Estimates for ideal, clean interfaces

| Formula | Theory | Remark | Work of separation [J/m²] |
|---|---|---|---|
| W$_{2}$B(101) [I4/mcm]/Mo$_{2}$B(001) [I4/mcm] stack | ML-r2SCAN+rVV10 | - | 6.08 |
| V$_{3}$Ge(110) [Pm$\bar{3}$n]/YMg(110) [Pm$\bar{3}$m] stack | ML-r2SCAN+rVV10 | - | 2.82 |
| LaOF(100) [P4/nmm]/Bi$_{2}$MgO$_{6}$(110) [P4$_{2}$/mnm] stack | ML-r2SCAN+rVV10 | - | 1.32 |
| IrSi(011) [Pnma]/RbHoSe$_{2}$(0001) [R$\bar{3}$m] stack | ML-r2SCAN+rVV10 | this method failed a lab check: work of separation | 0.34 |
| In$_{4}$Te$_{3}$(010) [Pnnm]/Rb$_{2}$ZnCl$_{4}$(010) [Pnma] stack | ML-r2SCAN+rVV10 | - | 0.21 |
| RhTe(10$\bar{1}$1) [P6$_{3}$/mmc]/PbI$_{2}$(0001) [P6$_{3}$mc] stack | ML-r2SCAN+rVV10 | this method failed a lab check: work of separation | 0.29 |
| Yb(100) [Fm$\bar{3}$m]/ZnS(100) [F$\bar{4}$3m] stack | ML-r2SCAN+rVV10 | this method failed a lab check: work of separation | 2.33 |
| Fm-3m Rb2SnCl6(100) on P42/ncm AuI(001) | ML-r2SCAN+rVV10 | - | 0.16 |
| YSi$_{2}$(11$\bar{2}$0) [P6/mmm]/Ag$_{2}$O$_{3}$(110) [Fdd2] stack | ML-r2SCAN+rVV10 | this method failed a lab check: work of separation | 6.34 |
| BeSe(110) [F$\bar{4}$3m]/MgSe$_{2}$(110) [Pa$\bar{3}$] stack | ML-r2SCAN+rVV10 | - | 0.55 |
| CaNb$_{2}$O$_{4}$(100) [Pbcm]/CoAl$_{2}$O$_{4}$(100) [Fd$\bar{3}$m] stack | ML-r2SCAN+rVV10 | - | 1.8 |
| P63mc InN(10-10) on Cmm2 V2MoO8(010) | ML-r2SCAN+rVV10 | - | 1.47 |
| P-3m1 SnS2(0001) on R-3m RbNdS2(0001) | ML-r2SCAN+rVV10 | - | 0.3 |
| RbLaS2(10-11) with an Au(100) overlayer | ML-r2SCAN+rVV10 | this method failed a lab check: work of separation | 0.72 |
| MgAu(110) [Pm$\bar{3}$m]/YPtSb(100) [F$\bar{4}$3m] stack | ML-r2SCAN+rVV10 | this method failed a lab check: work of separation | 1.65 |
| Pm-3m KMgF3(100) on Ibam SiSe2(110) | ML-r2SCAN+rVV10 | - | 0.21 |